Estimates, from a fitted model

# ML-estimated energy of formation [eV/atom]; ML-estimated bulk modulus K [GPa]; ML-estimated thermal conductivity [W/m·K]
W4O3 = -0.94 281 8.8
Cs2NaYbBr6 = -2.13 17.4 0.73
LiSr2O4 = -2.30 80 1.62
Ni3SeO6 = -1.17 152 5.7
CdSe2Tl = -0.47 30.7 0.66
KPPdO5 = -1.79 50 3.80
Ca2TiPdO6 = -2.60 168 3.51
Cs3Er2 = 0.11 5.9 1.85
I4/mcm CuPb2 = 0.07 57 29.8
IBr3 = -0.16 8.6 0.76
MnFe2Mo2IrO12 = -1.73 112 3.10
Ho3CrSb3P2 = -1.01 82 7.5
Fd-3m NiN2 = 0.27 209 35.6
sodium lanthanum oxide = -2.96 78 3.30
Ce3Ag6Pd6Au2 = -0.47 115 18.9
NaH2BrO = -1.36 20.8 1.41